Machine-learning estimates, not calculations

We ran ML-HSE06 hybrid DFT on a vacancy–C defect pair (v_Ga–C_i) in wurtzite GaN and found that its pair binding energy (v_Ga^2- + C_i^+ ⇌ (v_Ga-C_i)^-, > 0 is attractive) is 5.12 eV.
When a Cu–Nb defect pair (Cu_Ge–Nb_Ge) in α-quartz GeO2 (space group P3_121, no. 152) is calculated with estimated HSE06 hybrid DFT (remark: shallow levels aren't counted), the transition level ε(0/-) measured from the VBM is 2.82 eV.
When a defect pair of B-site Cu and B-site Mg in hexagonal boron nitride is calculated with estimated HSE06 hybrid DFT, the pair binding energy (Cu_B^0 + Mg_B^0 ⇌ (Cu_B-Mg_B)^0, > 0 is attractive) is 1.71 eV.
We ran ML-estimated HSE06 hybrid DFT on a Ge–Mo defect pair (Ge_Al–Mo_Al) in alpha-Al2O3 (space group R-3c, no. 167) and found that its pair binding energy (Ge_Al^+ + Mo_Al^3+ ⇌ (Ge_Al-Mo_Al)^4+, > 0 is attractive) is -1.45 eV.